A fitted model's guesses for known or invented materials:

We ran ML-r2SCAN+rVV10 on a-Ti26.5P3.7Ca3.7O66 (remark: a learned potential made the glass) and found that its density is 3.62 g/cm3.
We ran ML-r2SCAN+rVV10 on a-SbTeSe (atomic ratio Sb:Te:Se = 28:23:49) (remark: a learned potential made the glass) and found that its density is 5.35 g/cm3.